Rough figures, taken from calculations and perturbed at random

Calculations on the complex formed by a F interstitial defect and Y at the Hf position in monoclinic HfO2 (No. 14) with approximate HSE06 hybrid DFT (remark: Y_Hf–F_i(0) can rearrange into a lower defect; the host may rearrange around Y_Hf–F_i(0); Y_Hf–F_i can rearrange into a lower defect; the host may rearrange around F_i(0); F_i can rearrange into a lower defect) yield an E_bind for neutral pair from neutral constituents (positive = bound) of 0.95 eV.